Q: What does ML-HSE06 with spin-orbit coupling where it matters, averaged at 300 K give for Gd8Fe7O24 [P-1] (carriers: holes)?
A: The mean hole mass in HSE06 is 1.85 mₑ.

Q: What does ML-r²SCAN+rVV10 give for Sc<sub>8</sub>C<sub>3</sub>OS<sub>4</sub> [No. 166]?
A: The shear modulus is 103 GPa.

Q: What does ML-r²SCAN+rVV10 give for C10H10Ni2O6Zn [P2/c]?
A: The electron effective mass is 10.3 m_e.

Q: What does ML-r²SCAN+U give for CdSnF<sub>6</sub> [No. 225]?
A: The electron effective mass is 0.51 m_e.

Task: estimate the ML-r2SCAN result for Fe<sub>2</sub>C<sub>2</sub>P<sub>3</sub>H<sub>3</sub>F<sub>5</sub> [No. 15].
Answer: bulk modulus 25.8 GPa

Q: What does ML-r2SCAN give for V2Co2CuAgSe7 [C2/m]?
A: The plasma frequency is 1.10 eV.

Task: estimate the ML-r²SCAN+rVV10 result for the Fm-3m calcium telluride (100)/Fd-3m lanthanum zirconate (110) interface (remark: this method failed a lab check).
Answer: work of separation 0.55 J/m²

Q: What does ML-r²SCAN+rVV10 give for C<sub>12</sub>H<sub>10</sub>Br<sub>2</sub>N<sub>6</sub> [No. 14]?
A: The electron effective mass is 4.8 m_e.